Estimates for ideal, clean interfaces

crystal  theory  interface separation energy [J/m²]
Fd-3m Si(100) on I41/amd BaCu2O2(001)  ML-estimated r2SCAN+rVV10  2.32